Surrogate-model predictions

Calculations on a nearest-neighbor pair of a N_i interstitial and tin on the aluminum site in alpha-Al2O3 (space group R-3c) with ML-predicted HSE06 (remark: shallow levels aren't counted) yield a +2/+1 thermodynamic level below the CBM of 5.81 eV.

Calculations on As on Hf's site next to interstitial O in monoclinic HfO2 (space group P21/c) with ML-predicted HSE06 (remark: shallow levels aren't counted) yield a +1/-1 thermodynamic level (from VBM) of 2.11 eV.